Estimated by a model fitted to DFT

{"formula": "I41md TaP(103) on R-3c Ti2O3(11-20)", "xc": "surrogate r²SCAN+rVV10", "separation work [J/m2]": 1.32}